Estimates, from a fitted model

Each compound, then its ML-estimated high-frequency dielectric constant
Ti0.82Y0.18O1.9 5.4
sodium aluminum oxide (Na₃AlO₃) 2.40
N₂WZn 11.1
strontium tin arsenide (SrSnAs₂) (#122) 10.7
NaNbSiO5 3.60
iron nickel aluminum selenide (Fe₀.₃Ni₀.₇Al₂Se₄) 7.0
I2O7 3.90
Mg₃Te₂Se 4.77